Machine-learning estimates, not calculations

{"formula": "SiC", "sg": "F-43m", "case": "+3 state of Mn atom at an interstitial site, 3C", "xc": "estimated HSE06", "migration energy [eV]": 3.24}
{"formula": "polar orthorhombic HfO2", "case": "W occupying one Hf site with the Ti_Hf substitutional defect as its nearest neighbour", "xc": "ML-estimated HSE06", "fixed-charge binding energy (q = -4) [eV]": -0.12}
{"formula": "quartz-type GeO2", "case": "As replacing an O atom paired with interstitial K", "xc": "ML-estimated HSE06", "remark": "shallow levels aren't counted", "thermodynamic +2/+1 level above the valence band [eV]": 1.98}
{"formula": "Al2O3", "case": "Mn on Al moving with a neighbouring V_Al carrying total charge -3, corundum", "xc": "ML-HSE06", "kinetic barrier to long-range diffusion [eV]": 2.46}
{"formula": "rhombohedral YOF", "case": "S atom at an interstitial site with charge 0", "xc": "estimated HSE06", "long-range migration barrier [eV]": 1.08}
{"formula": "rhombohedral LaAlO3", "sg": "R-3c", "case": "Ca_La-Na_Al complex", "xc": "ML-predicted HSE06", "E_B (neutral) [eV]": 0.93}
{"formula": "HfZrO4", "sg": "Pc", "case": "La substituting for Zr next to Zn at a Hf site, an ordered alloy", "xc": "ML-HSE06", "remark": "shallow levels aren't counted", "transition level above valence band (+2/+1) [eV]": 0.42}
{"formula": "Y2O3", "case": "P_O-V_O pair in the -1 charge state, bixbyite", "xc": "ML-predicted HSE06", "hopping barrier for long-range diffusion [eV]": 2.94}
{"formula": "monoclinic ZrO2", "sg": "P21/c", "case": "Sr on Zr's site next to interstitial Li", "xc": "estimated HSE06", "binding energy (positive if they attract) (between neutral defects) [eV]": 3.99}
{"formula": "B3 AlAs", "case": "interstitial Fe paired with the Ni_i defect at nearest-neighbour distance", "xc": "ML-estimated HSE06", "remark": "shallow levels aren't counted", "transition level above valence band (+1/0) [eV]": 1.04}
{"formula": "CuAu-I ordered InGaAs2", "sg": "P-4m2", "case": "one C atom in place of a host Ga atom directly beside Li occupying one Ga site, an ordered alloy", "xc": "ML-estimated HSE06", "remark": "shallow levels aren't counted", "(0/-1) level measured from the valence band maximum [eV]": 0.07}
{"formula": "Sc2O3", "case": "Fe_Sc + V_Sc complex carrying total charge -4, bixbyite", "xc": "estimated HSE06", "migration barrier [eV]": 2.24}
{"formula": "zinc-blende ZnS", "case": "Ge atom at an interstitial site with charge +2", "xc": "estimated HSE06", "migration barrier [eV]": 0.97}
{"formula": "ZnTe", "case": "vacancy-mediated W_Zn (V_Zn partner) [-2], zinc-blende", "xc": "ML-r2SCAN", "energy barrier for diffusion (excluding formation) [eV]": 1.69}
{"formula": "zinc-blende GaAs", "case": "1NN complex of substitutional Be on the Ga site with As occupying one Ga site", "xc": "ML-estimated HSE06", "charge-neutral pair binding energy [eV]": 1.16}
{"formula": "diamond cubic Si", "sg": "Fd-3m", "case": "interstitial Fe next to interstitial Fe", "xc": "surrogate HSE06", "binding energy (positive if they attract) (Fermi level at the valence band's top) [eV]": 0}